compound, space group, case, method, remark, result
a-Y0.5La0.18Al0.16Nb0.16O1.66, -, -, ML-r2SCAN, a learned potential made the glass, ε_s 19.8
rhombohedral TlNiB2O6, "R-3, no. 148", -, ML-HSEsol, -, electronic contribution to the dielectric constant 5.83
a-Si0.47Mg0.39Sr0.14O1.47, -, -, ML-r2SCAN, a learned potential made the glass, energy of formation (E_form) -3.01 eV atom⁻¹
Y2V3Al, R-3m, -, ML-r2SCAN, -, E_form -0.07 eV atom⁻¹
hexagonal AuSc3, "P-6m2, no. 187", -, ML-PBEsol, -, intrinsic resistivity at 300 K 84 μΩ-cm
CSeS, P3m1, -, ML-HSE06, -, electronic contribution to the dielectric constant 4.95
cubic PtTiGe, "F-43m, no. 216", "As on the Ge site, optimal growth conditions for forming the defect", ML-r²SCAN with HSE06 band edges, further charges may be stable, defect formation energy at mid-gap 0.14 eV
Zr0.73B0.27 metallic glass, -, -, ML-r2SCAN, a learned potential made the glass, ρ 6.22 g/cm^3
orthorhombic Bi4InTlSc2O12, "Ima2, no. 46", -, ML-r2SCAN, without LO-TO splitting, highest phonon wavenumber at q = 0 (without LO–TO splitting) 658 cm^-1
rhombohedral Ga3CoV4Ti2, "R-3m, no. 166", -, ML-r2SCAN, -, ħω_p 1.88 eV
ReB2/BAs (001) metal-semiconductor junction, -, -, ML-r2SCAN, -, energy per unit interface area 2.70 J m⁻²
hexagonal Be5Li3Rb2As5, "P6_3/m, no. 176", (10-10)-oriented surface, ML-r2SCAN, -, specific surface energy 0.55 J m⁻²